A fitted model's guesses for known or invented materials (not first-principles results)

When SrSi6N8(010) grown on SrN2O6(111) is calculated with ML-r2SCAN+rVV10 with HSE06 band edges, the valence offset (film less substrate) is 3.23 eV. When PbTe(100) grown on ScAl3N4(010) [wurtzite (11-20)] is calculated with ML-r2SCAN+rVV10 with HSE06 band edges, the valence offset (film less substrate) is 1.67 eV.